Compound  Space group  System  Theory  Remark  Result
Cu(Ge) alloy at 800 K  -  -  ML-r2SCAN  -  Gibbs free energy of grain boundary segregation -0.4 eV
melt-quenched amorphous Se-Ge-Pb-Sb (36 at.% Ge, 14 at.% Pb and 6 at.% Sb, balance Se)  -  -  ML-r2SCAN with HSE06's shift  a learned potential made the glass; this method failed a lab check  estimated Tauc gap 0.8 eV
Ca₅V₂Cu₃O₁₃  P4₂/mnm  -  ML-HSE06, on the structure from r2SCAN+U  -  high-frequency dielectric constant 4.7
MgOsO₄  P2₁/m  Os-site In  ML-HSE06  further charges may be stable  (0/-) thermodynamic transition level above the valence band edge 0.5 eV
perovskite LaLuO₃ (111) on hexagonal Tc (101̄0)  -  -  ML-r2SCAN+rVV10  this method failed a lab check  interface separation energy 2.2 J m⁻²
Pb(001) on CaTiO3(100) (orthorhombic perovskite structure)  -  -  ML-r2SCAN+rVV10  this method failed a lab check  work of interfacial separation per unit area 0.5 J m⁻²
Sr6TiO8  Fm-3m  interstitial O  ML-HSE06  further charges may be stable  (0/-) thermodynamic transition level above the valence band edge 2.6 eV
ScInTeO6  P-31c  -  ML-r2SCAN  -  electron band mass 0.4 mₑ
MgCdNiTi₃O₉  P3  -  ML-r2SCAN+U  without LO-TO splitting  maximum zone-center phonon frequency (no LO-TO splitting) 747 cm^-1
Y₃CSb  Cmmm  -  ML-r2SCAN, quasi-harmonic to first order  -  mean linear thermal expansion coefficient at 300 K from r2SCAN 10 ppm/°C
Cs2UI6  Fm-3m  -  ML-HSE06  -  estimated electronic band gap 2.6 eV
amorphous Fe77W23  -  -  ML-r2SCAN  a learned potential made the glass; the modulus is about 15% above a fully relaxed glass's  E 166 GPa